A fitted model's guesses for real and hypothetical materials (not first-principles results).

formula, functional, remark, Schottky barrier height for electrons [eV]
fcc Au(100) on top of fluorite CaF2(111), ML-r²SCAN+rVV10 with HSE06 band edges, this method failed a lab check, 4.41
Pm-3m TmMg(100) on P3121 AlPO4(10-10), ML-r²SCAN+rVV10 with HSE06 band edges, this method failed a lab check; 4f levels left out, 0.87
cubic ZrRu(100) on top of olivine-type Ca2GeO4(100), ML-r²SCAN+rVV10 with HSE06 band edges, this method failed a lab check, 0.61
cubic Ca(111) on top of trigonal TiS2(0001), ML-r²SCAN+rVV10 with HSE06 band edges, this method failed a lab check, 0.18
L12 ScRh3(111) on top of Ga2Te3(0001) (R-3c), ML-r²SCAN+rVV10 with HSE06 band edges, this method failed a lab check, -0.20
Fm-3m NbN(100) on Fm-3m CaF2(111), ML-r²SCAN+rVV10 with HSE06 band edges, this method failed a lab check, 2.16
tetragonal YSi2(001) on top of monoclinic Ga2O3(100), ML-r²SCAN+rVV10 with HSE06 band edges, this method failed a lab check, 0.17
P63/mmc AuSn(10-11) on Fm-3m BaS(100), ML-r²SCAN+rVV10 with HSE06 band edges, this method failed a lab check, 1.04
fcc Au(100) on top of trigonal Ge2Sb2Te5(0001), ML-r²SCAN+rVV10 with HSE06 band edges, this method failed a lab check, 0.06
"tetragonal Ta2Ni(110) on top of fluorite CaF2(111), coincidence cell 2", ML-r²SCAN+rVV10 with HSE06 band edges, this method failed a lab check, 2.37
tetragonal TaO2(100) on top of trigonal CaSb2O6(10-11), ML-r²SCAN+rVV10 with HSE06 band edges, this method failed a lab check, 0.48
bcc Nb(110) on top of rhombohedral InF3(01-12), ML-r²SCAN+rVV10 with HSE06 band edges, this method failed a lab check, 0.22
delafossite PtCoO2(01-12) on top of trigonal BaMg2Sb2(0001), ML-r²SCAN+rVV10 with HSE06 band edges, this method failed a lab check, 0.73
I4/mcm CuAl2(101) on P42/mnm MgSb2O6(001), ML-r²SCAN+rVV10 with HSE06 band edges, this method failed a lab check, 0.08
bcc Na(111) on top of orthorhombic MgTe2O5(001), ML-r²SCAN+rVV10 with HSE06 band edges, this method failed a lab check, 1.14
trigonal Ta2C(10-10) on top of rhombohedral SbI3(10-11), ML-r²SCAN+rVV10 with HSE06 band edges, this method failed a lab check, 0.72
trigonal Ag2F(10-10) on top of cubic BaTe(100), ML-r²SCAN+rVV10 with HSE06 band edges, this method failed a lab check, 1.42
Fd-3m SrPd2(111) on P63/mmc Li3P(10-10), ML-r²SCAN+rVV10 with HSE06 band edges, this method failed a lab check, -0.12
marcasite-type NiSb2(101) on top of hexagonal CdSe(11-20), ML-r²SCAN+rVV10 with HSE06 band edges, this method failed a lab check, 0.22
orthorhombic IrSi(101) on top of orthorhombic Sr2PdO3(001), ML-r²SCAN+rVV10 with HSE06 band edges, this method failed a lab check, 0.48
orthorhombic NiGe(001) on top of hexagonal SrAs(10-10), ML-r²SCAN+rVV10 with HSE06 band edges, this method failed a lab check, -0.02
tetragonal HfSiS(001) on top of tetragonal PdSe(110), ML-r²SCAN+rVV10 with HSE06 band edges, this method failed a lab check, 0.07
hexagonal Nb4AlC3(0001) on top of α-AlAsO4(01-12), ML-r²SCAN+rVV10 with HSE06 band edges, this method failed a lab check, 1.10
C15 MgCu2(100) on top of rhombohedral YOF(0001), ML-r²SCAN+rVV10 with HSE06 band edges, this method failed a lab check, 1.89